Estimated by a model fitted to DFT

| crystal | functional | remark | work per unit area to separate the interface into two free surfaces [J/m^2] |
|---|---|---|---|
| Cu6Sn5 (100) on a CsCl (110) substrate | surrogate r2SCAN+rVV10 | this method failed a lab check: work of separation | 0.4 |
| Rh (111) on a Li2Te (110) substrate | surrogate r2SCAN+rVV10 | this method failed a lab check: work of separation | 1.4 |
| Os (0001) on a KAgO (101) substrate | surrogate r2SCAN+rVV10 | this method failed a lab check: work of separation | 1.6 |
| NbIr (101) on a Nb2O5 (100) substrate | surrogate r2SCAN+rVV10 | this method failed a lab check: work of separation | 2.5 |